ML-r2SCAN with HSE06 band edges gives Ti3Au on H-terminated diamond(110) (remark: this method failed a lab check) an electron barrier height of 4.8 eV.

ML-r2SCAN with HSE06 band edges predicts that the Mo3S4–InGaAs2 (001) interface (remark: this method failed a lab check) has an electron barrier height of 0.0 eV.

ML-r2SCAN with HSE06 band edges predicts that the Zr2Si–α-Ga2O3 (0001) interface (remark: this method failed a lab check) has an electron barrier height of 0.0 eV.

ML-r2SCAN with HSE06 band edges gives the MoIr3–GaSb (110) interface (remark: this method failed a lab check) an electron barrier height of 0.3 eV.

ML-r2SCAN with HSE06 band edges gives the MgAu–Ge (110) interface (remark: this method failed a lab check) an electron barrier height of 0.6 eV.

ML-r2SCAN with HSE06 band edges gives the Pt2Ge–Si (001) interface, with S segregated at the interface (remark: this method failed a lab check) an electron barrier height of 0.5 eV.

ML-r2SCAN with HSE06 band edges gives the YPd3–Si (110) interface (remark: this method failed a lab check) an electron barrier height of 0.6 eV.

ML-r2SCAN with HSE06 band edges gives the NbNi3–4H-SiC (0001) interface (remark: this method failed a lab check) an electron barrier height of 1.5 eV.

ML-r2SCAN with HSE06 band edges predicts that the NiAl–c-BN (110) interface (remark: this method failed a lab check) has an electron barrier height of 2.7 eV.

ML-r2SCAN with HSE06 band edges predicts that the Y3Au2–InGaP2 (001) interface (remark: this method failed a lab check) has an electron barrier height of 0.5 eV.

ML-r2SCAN with HSE06 band edges gives SrGe on 6H-SiC(0001) (remark: this method failed a lab check) an electron barrier height of 0.5 eV.

ML-r2SCAN with HSE06 band edges gives the Ti5Si3–ZnO (000-1) interface (remark: this method failed a lab check) an electron barrier height of 0.1 eV.

ML-r2SCAN with HSE06 band edges gives the PtAl2–c-BN (110) interface (remark: this method failed a lab check) an electron barrier height of 2.7 eV.

ML-r2SCAN with HSE06 band edges predicts that Ag3Sb on Si(110) (remark: this method failed a lab check) has an electron barrier height of 0.7 eV.

ML-r2SCAN with HSE06 band edges predicts that the Pd5B2–β-Ga2O3 (001) interface (remark: this method failed a lab check) has an electron barrier height of 0.6 eV.

ML-r2SCAN with HSE06 band edges predicts that the Au2Pb–AlN (10-10) interface (remark: this method failed a lab check) has an electron barrier height of 3.0 eV.

ML-r2SCAN with HSE06 band edges gives the LaSi–AlN (10-10) interface (remark: this method failed a lab check) an electron barrier height of 2.4 eV.

ML-r2SCAN with HSE06 band edges gives the Ta2AlC–6H-SiC (000-1) interface (remark: this method failed a lab check) an electron barrier height of 0.1 eV.

ML-r2SCAN with HSE06 band edges gives Mg on c-BN(001) (remark: this method failed a lab check) an electron barrier height of 3.1 eV.

ML-r2SCAN with HSE06 band edges predicts that VRh3 on In2AsP(001) (remark: this method failed a lab check) has an electron barrier height of 0.1 eV.

ML-r2SCAN with HSE06 band edges predicts that the Pd3Pb–F-terminated diamond (001) interface (remark: this method failed a lab check) has an electron barrier height of 1.4 eV.

ML-r2SCAN with HSE06 band edges predicts that MoRh3 on 6H-SiC(0001) (remark: this method failed a lab check) has an electron barrier height of 1.6 eV.

ML-r2SCAN with HSE06 band edges gives the NbPt2–Ge (110) interface (remark: this method failed a lab check) an electron barrier height of 0.6 eV.

ML-r2SCAN with HSE06 band edges gives the CaGe2–SiGe (001) interface (remark: this method failed a lab check) an electron barrier height of 0.5 eV.